Output of a DFT surrogate for possibly hypothetical materials

When amorphous Y43As37Sc20 oxynitride with 21% N is calculated with ML-hybrid DFT (HSE06) (remark: a learned potential made the glass), the predicted gap with tail states is 3.9 eV.
When Cs2NpI5Cl (space group I4mm) is calculated with ML-r2SCAN+rVV10, the hole mass is 1.9 m_e.
We ran ML-DFT (r2SCAN) on Tl3Ba5O (space group P4/nmm) and found that its predicted band gap is 0.0 eV.
When VNb4Li3O12 (space group P1) is calculated with ML-DFT (r2SCAN), the shear modulus is 80 GPa.
When GaZnPdMg (space group F-43m) is calculated with ML-DFT (r2SCAN), the energy of formation is -0.4 eV/atom.
When Ni4Ti2SbP3 (space group P-43m) is calculated with ML-DFT (r2SCAN), the energy of formation is -0.7 eV/atom.
When a (1 1 0) slab of VYBr2 (space group C2221) is calculated with ML-r2SCAN+D4, the work function is 3.4 eV.
We ran ML-DFT (r2SCAN) on In3Sr4Si (space group Pmm2) and found that its predicted band gap is 0.0 eV.
When Cd2MgTe3 (space group P3m1) is calculated with ML-hybrid DFT (HSE06), the predicted band gap is 2.0 eV.
We ran ML-r2SCAN with hybrid band edges on a-La0.9Al0.1O1.5 in contact with germanium (remark: a learned potential made the glass; this method failed a lab check) and found that its electron barrier is 2.9 eV.
We ran ML-hybrid DFT (HSE06) on SrBe2Si2O7 (space group Pmn21) and found that its predicted band gap is 7.6 eV.
When Al3Ag7La2 (space group P2/m) is calculated with ML-DFT (r2SCAN), the plasma frequency is 4.3 eV.
When a neutral vacant S site in BaGe2S5 (space group Pnma) (S-rich) is calculated with ML-r2SCAN+U, the defect formation energy is 1.1 eV.
We ran ML-r2SCAN+U on Ni4Na2GeF14 (space group P4/mcc) (remark: without LO-TO splitting) and found that its top optical phonon is 623 cm-1.
When an Y3Lu/a-ZrO2 gate stack is calculated with ML-DFT (r2SCAN) (remark: a learned potential made the glass), the unrelaxed work of separation is 4.9 J/m².
We ran an ML model of a learned potential on amorphous 70SiO2–30TiO2 (mol%) and found that its density is 2.5 g/cm³.
When amorphous SiO2/HfO2 with an oxide layer of 50% Cs and 50% Nb is calculated with ML-DFT (r2SCAN) (remark: a learned potential made the glass; this method failed a lab check; the HfO2 is largely crystalline), the threshold shift is -1.21 V.
We ran an ML model of a learned potential on a-As57Ta17S16Se10 and found that its density is 4.9 g/cm³.
When OsSiS (space group P21/c) (at 300 K) is calculated with ML-r2SCAN+rVV10, the isotopically pure lattice thermal conductivity is 35 W/(m K).
When a (1 0 0) slab of SnCs4Te4 (space group P-43m) is calculated with ML-r2SCAN+rVV10, the ionization energy is 3.9 eV.
When RhAg7 (space group Fm-3m) is calculated with ML-DFT (r2SCAN), the energy of formation is 0.1 eV/atom.
When F on Te's site in BiSb7Te12 (space group C2/m) is calculated with ML-r2SCAN+rVV10 with HSE06 band edges (remark: further charges may be stable), the transition level above valence band (0/-1) is 0.3 eV.
We ran ML-r2SCAN with HSE06 band edges on the interface between tantalum hemicarbide and In2AsP(110) (remark: this method failed a lab check) and found that its electron barrier is -0.2 eV.
We ran ML-DFT (r2SCAN) on Sc3Sb2S (space group P-3m1) and found that its phonon-limited resistivity at 300 K is 32 μΩ cm.